Estimated by a model fitted to DFT

estimated HSE06 hybrid DFT run on C-type yttrium oxide, nearest-neighbor W_Y–Cu_i pair (remark: shallow levels aren't counted) finished: triple donor level (2+/3+) below E_c = 3.02 eV
estimated HSE06 hybrid DFT run on monoclinic HfO2 (P21/c), Cd on Hf's site next to La on Hf's site (remark: shallow levels aren't counted) finished: transition level (3-/-) below E_c = 3.99 eV
estimated HSE06 hybrid DFT run on cubic diamond (carbon), nearest-neighbor O_C–Ni_i pair (remark: shallow levels aren't counted) finished: donor level (0/+) below E_c = 3.41 eV
estimated HSE06 hybrid DFT run on aluminum nitride, defect pair of Al-site Ge and a vanadium interstitial defect (remark: shallow levels aren't counted) finished: double acceptor level (2-/-) below E_c = 0.06 eV
ML-HSE06 hybrid DFT run on wurtzite ZnO (P63mc), Na on Zn's site next to interstitial Co (remark: shallow levels aren't counted) finished: double donor level (+/2+) below E_c = 1.72 eV
estimated HSE06 hybrid DFT run on m-zirconia, nearest-neighbor B_Zr–C_Zr pair (remark: shallow levels aren't counted) finished: donor level (0/+) below E_c = 4.21 eV
ML-predicted HSE06 hybrid DFT run on β-Ga2O3 (C2/m), Mo on Ga's site next to a vacancy of Ga (remark: shallow levels aren't counted) finished: donor level (0/+) below E_c = 2.96 eV
ML-estimated HSE06 hybrid DFT run on tetragonal strontium titanate (I4/mcm, No. 140), nearest-neighbor C_O–I_O pair (remark: shallow levels aren't counted) finished: transition level (+/5+) below E_c = 0.84 eV
ML-estimated HSE06 hybrid DFT run on silicon, nearest-neighbor Cr_i–F_i pair (remark: shallow levels aren't counted) finished: transition level (0/2+) below E_c = 0.9 eV
surrogate HSE06 hybrid DFT run on 2H-tungsten diselenide, nearest-neighbor Ti_W–Zn_W pair (remark: shallow levels aren't counted) finished: triple acceptor level (3-/2-) below E_c = 0.13 eV
surrogate HSE06 hybrid DFT run on alpha-quartz silica, nearest-neighbor Be_Si–F_i pair (remark: shallow levels aren't counted) finished: acceptor level (-/0) below E_c = 6.16 eV
estimated HSE06 hybrid DFT run on MgO (Fm-3m), Fe on Mg's site next to N on O's site (remark: shallow levels aren't counted) finished: donor level (0/+) below E_c = 4.69 eV
surrogate HSE06 hybrid DFT run on alpha-Al2O3 (R-3c), La on Al's site next to Si on O's site (remark: shallow levels aren't counted) finished: double acceptor level (2-/-) below E_c = 2.78 eV
ML-estimated HSE06 hybrid DFT run on cubic Sc2O3 (Ia-3), Cl on O's site next to a vacancy of O (remark: shallow levels aren't counted) finished: double acceptor level (2-/-) below E_c = 0.02 eV